Surrogate-model predictions

The Cl_O-F_i pair in α-Al2O3 was studied in estimated HSE06, where its binding energy, neutral complex from neutral partners equals 7.3 eV.
Within ML-estimated HSE06, a complex of F on the O site and an extra, interstitial O atom in bixbyite In2O3 (remark: shallow levels aren't counted) is found to have a location of ε(+2/+1) above the valence band edge of 0.48 eV.
The nearest-neighbour configuration of the K_i defect and F at an interstitial site in α-quartz SiO2 was studied in ML-predicted HSE06, where its neutral complex dissociation energy equals 6.95 eV.
The Ti_Si-Zn_Si complex in orthorhombic Si2N2O was studied in estimated HSE06, where its defect-pair binding energy for Ti_Si(-1) + Zn_Si(-2) → Ti_Si–Zn_Si(-3) equals -1.24 eV.
A nearest-neighbor pair of a Ta atom occupying a Hf site and Lu replacing a Hf atom in o-HfO2 in Pca21 was studied in ML-estimated HSE06, where its binding energy associated with Lu_Hf(-1) + Ta_Hf(-4) → Lu_Hf–Ta_Hf(-5) equals -0.39 eV.
Within ML-estimated HSE06, interstitial Be, q = 0 in ZnS in F-43m (zinc-blende) is found to have a migration barrier of 0.94 eV.
Mg on the Zr sublattice paired with Co at an interstitial site at nearest-neighbour distance in monoclinic ZrO2 in P21/c was studied in surrogate HSE06, where its complex binding energy, Mg_Zr(-2) + Co_i(+3) → Mg_Zr–Co_i(+1) equals 2.29 eV.
Within ML-predicted HSE06, one H atom in an interstitial position in the first coordination shell of La occupying one Si site in β-Si3N4 is found to have a binding energy of the pair in charge state 0 of 1.61 eV.
Within ML-predicted HSE06, Cl on the Si site beside As on the Si site in diamond cubic Si in Fd-3m is found to have a binding energy evaluated at the valence band's top of -0.18 eV.
Within ML-predicted HSE06, substitutional manganese on the gallium sublattice paired with antimony on the gallium site in wurtzite GaN in P63mc is found to have a binding energy in the neutral charge state of 2.56 eV.
Within ML-estimated HSE06, mobile interstitial Br carrying total charge -1 in hexagonal La2O3 is found to have a hopping barrier for long-range diffusion of 0.83 eV.
The Ni_i defect as a nearest neighbour of O at a site normally held by C in 4H-SiC was studied in ML-HSE06 (remark: shallow levels aren't counted), where its thermodynamic charge transition level (+1/0) from the valence band equals 2.23 eV.